Estimates, from a fitted model

# ML-estimated fundamental band gap [eV]; ML-estimated volume per atom [Å³]; ML-estimated melting point [kelvin]; ML-estimated bulk modulus [GPa]
K2Cd0.9Zn0.1SiO4 4.20 15.44 1428 62
CuGe0.9Te0.1O3 3.17 12.37 1365 56
ReCuTe8ICl6 0.85 30.2 662 22.0
Cs3EuTl4As4Ga 0.49 32.9 938 23.7
Al1.78Ga0.22O3 8.10 8.76 2014 241
CaZrO0.56S2.44 2.43 19.91 1667 82
LuBrTe 2.29 33.0 1503 24.7
Mn0.5Cd0.5O 2.34 12.06 1729 144
TbCu0.85Mn0.15Mo2O8 1.89 14.43 1371 88
Sb4S3 0.95 25.9 839 35.1
Cl13KReSe2 2.07 27.4 440 11.0
Mn2SnGeS4 1.59 20.9 1104 44.6
Y3InTe6 1.03 32.5 1391 39.7
KInO2 3.81 14.34 1837 98
Lu1.2Bi0.8MoO6 2.82 13.25 1538 109
VGd3O7 2.82 13.31 2047 131
Ag2Zn2Se3 1.41 22.1 1216 53
Sn0.2Ge0.8O2 4.28 9.99 1514 228
Pb0.8Sn0.2Se0.79Te0.21 0.09 29.5 1183 48.1
K3BiP2O8 4.03 15.29 1184 42.6
CaMg2.4Zn0.6O4 5.80 10.72 2106 138
ScTiAsS5 (#33) 1.19 20.9 1157 38.3
CdSr2SeO6 3.76 13.23 1612 123
SbH4NF6 5.23 11.41 366 15.8
GaSbTe0.3 0.65 28.7 882 49.8
ScPSe4 1.56 25.1 1073 27.5
Ge2Sb1.8Te5As0.2 0.52 29.5 751 38.5
GaYGe2O7 5.27 12.32 1727 141
Sb2S2O11 (#14) 4.34 12.77 1034 43.2
Dy2CaO4 5.37 13.98 2396 120
SrInAsS 1.43 27.3 1406 49.7
RhAgS2 1.09 18.29 1349 87